Properties predicted by machine learning for known or invented materials:

Compound  Symmetry  System  Functional  WF [eV]
ScMg2Sn  #139  (105) surface  ML-r2SCAN+rVV10  3.8
Zr2Sc3Si2B4  #11  (100) surface  ML-r2SCAN+rVV10  3.9